Predictions of a model fitted to DFT for materials that may not exist

Within ML-HSE06, orthorhombic VNi5Ir6 in Immm is found to have a predicted band gap of 0.0 eV. Within ML-DD-r²SCANH with spin-orbit coupling, triclinic Au2InSbSe4 in P1 is found to have a predicted band gap of 1.6 eV.